Estimated by a model fitted to DFT

At the ML-predicted HSE06 level, K migration by the vacancy mechanism in Al2O3 (R-3c) (corundum, on Al's site, paired with a vacancy of Al, charge -5) shows a migration barrier of 2.61 eV.

According to ML-predicted r2SCAN, Zr interstitial migration in diamond-cubic silicon (charge state +1) has a migration barrier of 2.36 eV.

At the ML-predicted HSE06 level, Pd migration by the interstitial mechanism in Ga2O3 (C2/m) (β-phase, charge +4) shows a migration barrier of 1.34 eV.

At the ML-predicted r2SCAN level, Bi migration by the interstitial mechanism in SiC (P63mc) (4H, charge +1) shows a migration barrier of 2.44 eV.

According to estimated r2SCAN, Zn interstitial migration in zircon-type ZrSiO$_4$ (charge state 0) has a migration barrier of 0.33 eV.

At the ML-estimated r2SCAN level, C interstitial migration in tetragonal zirconia (charge state -2) shows a migration barrier of 1.51 eV.

At the ML-r2SCAN level, K interstitial migration in tetragonal tin monoxide (charge state +1) shows a migration barrier of 0.53 eV.